ML-r2SCAN+rVV10 predicts that Cs2NaNpBr2Cl4 in No. 1 has a bulk modulus of 17.7 GPa. ML-r2SCAN predicts that Ca4Sr3F14 in P-62m has a bulk modulus of 83 GPa. ML-r2SCAN predicts that YNi6Al in C2/m has a bulk modulus of 164 GPa. ML-r2SCAN+U gives ZnMg14MnO16 in No. 47 a bulk modulus of 170 GPa.